Machine-learning estimates, not calculations

At the ML-predicted r2SCAN+rVV10 level, Fd-3m PrMg2(100) on Pm-3m Ti3AlN(100) shows an ideal work of separation of 2.13 J m⁻². According to ML-predicted r2SCAN+rVV10, SiTe2(10-10) (P-3m1) on a RbHoO2(10-14) (R-3m) substrate (remark: this method failed a lab check: work of separation) has an ideal work of separation of 0.34 J m⁻². According to ML-predicted r2SCAN+rVV10, ZrO2(210) (Pca21) on a HfO2(011) (Pbca) substrate has an ideal work of separation of 3.54 J m⁻². At the ML-predicted r2SCAN+rVV10 level, NiAl(110) on a ζ-Fe2N-type Mo2C(101) substrate (remark: this method has passed no lab check, and failed one on pairs that react) shows an ideal work of separation of 3.21 J m⁻². At the ML-predicted r2SCAN+rVV10 level, Pmmn RuB2(100) on I222 Ag2BaSnS4(010) (remark: this method failed a lab check: work of separation) shows an ideal work of separation of 1.51 J m⁻². At the ML-predicted r2SCAN+rVV10 level, NbB2(10-11) (P6/mmm) on a Th(110) (Fm-3m) substrate shows an ideal work of separation of 3 J m⁻². According to ML-predicted r2SCAN+rVV10, MnSb(10-10) (P63/mmc) on a Zr3Te(110) (I-4) substrate has an ideal work of separation of 2.87 J m⁻². According to ML-predicted r2SCAN+rVV10, GaN(10-10) (P63mc) on a CaSb2O6(10-12) (P-31m) substrate has an ideal work of separation of 1.77 J m⁻².